Rough figures, taken from calculations and perturbed at random.

For N on O's site next to Ti on Hf's site in HfZrO4 (Pc, an ordered alloy), the lowest obtained energy ΔE_min at 4.43 Å defect spacing and charge -1, measured from the closest-pair configuration expected from approximate DFT-r2SCAN is 0.05 eV.
The approximate DFT-r2SCAN data give the binding energy between a solute atom and a vacancy (positive if favourable) for diffusion of iridium-site ruthenium via iridium vacancies in fcc Ir as about -0.1 eV.
Our approximate DFT-HSE06 estimate of the binding energy (positive means attraction) for C_{O}^2- + F_{O}^- → (C_{O}–F_{O})^3- for the (C_{O} + F_{O}) complex in corundum (Al2O3) is about 0.63 eV.
The approximate PBE0 prediction for the (2+/0) transition level above the valence band of the (O_{N} + H_{i}) complex in Si2N2O (Cmc21, orthorhombic) (remark: O_N–H_i(+2) is lower with its parts further apart) is 2.4 eV.
The approximate DFT-r2SCAN number for the metastable (0/-) acceptor level above the valence band of O on N's site next to P on Si's site in β-Si3N4 (P63/m) is about 3.96 eV.
Modelling selenium replacing germanium or silicon at the interface of Si0.5Ge0.5 grown on (001)-oriented germanium (1.55×10¹⁴ per cm²) (remark: the alloy is an ordered stand-in) with approximate DFT-r2SCAN, one finds that the E(impurity at interface) − E(impurity in bulk Ge) is about -0.22 eV.
For the conduction-band edge of GaAs0.875P0.125 above that of GaAs0.75P0.25 for GaAs0.75P0.25/GaAs0.875P0.125 on GaAs(001), the approximate HSE06 with spin–orbit coupling value is 0.06 eV.
For Nb on Hf's site next to a vacancy of Hf in monoclinic HfO2 (P21/c) (remark: Nb_Hf–v_Hf(-4) may not be converged; Nb_Hf–v_Hf can rearrange into a lower defect), the (3-/4-) transition level below the conduction band expected from approximate DFT-HSE06 is 1.02 eV.
Entry for the Ge/Si(001) heterojunction with Mg on an interfacial Ge or Si site (1.69×10¹⁴ per cm²): approximate DFT-HSE06 E(impurity at interface) − E(impurity in bulk Si) = -1.0 eV.
Question: For Cu as an interstitial at the interface of In0.5Al0.5P on In0.5Ga0.5P(001) (1.55×10¹⁴ per cm²), what is the dopant energy at the interface relative to that in bulk In0.5Ga0.5P in approximate DFT-r2SCAN? Answer: -0.09 eV.
For the dopant energy at the interface relative to that in bulk Al0.25Ga0.75N of As in place of N at the interface of Al0.25Ga0.75N on GaN(0001) (0.71×10¹⁴ per cm²), approximate DFT-r2SCAN yields -0.20 eV.
Approximate DFT-HSE06 puts the impurity energy difference (In0.5Ga0.5P bulk minus GaAs bulk) for the Mn-for-Ga or Mn-for-In substitution at the heterointerface of In0.5Ga0.5P on (001)-oriented GaAs (1.56×10¹⁴ per cm²) at -0.10 eV.
Approximate PBE0 | Al on Y's site next to a vacancy of Y in cubic Y2O3 (Ia-3) (remark: the host may rearrange around Al_Y–v_Y(0); the host may rearrange around Al_Y–v_Y(-1)) | (0/-) acceptor level above the valence band | 2.0 eV
With approximate DFT-HSE06, the binding energy (positive means attraction) for Hf_{Y}^0 + Si_{Y}^- → (Hf_{Y}–Si_{Y})^- for the (Hf_{Y} + Si_{Y}) complex in cubic Y2O3 (Ia-3, cubic) is 0.5 eV.
The entry for the (Hf_{Al} + V_{N}) complex in w-AlN records the approximate DFT-r2SCAN binding energy (positive means attraction) for Hf_{Al}^0 + V_{N}^2- → (Hf_{Al}–V_{N})^2- as 3.38 eV.
We report the approximate DFT-HSE06 metastable (7+/6+) transition level below the conduction band for C on O's site next to a vacancy of O in bixbyite In2O3 (Ia-3) (remark: C_O–v_O(+6) may not be converged) as about 1.21 eV.
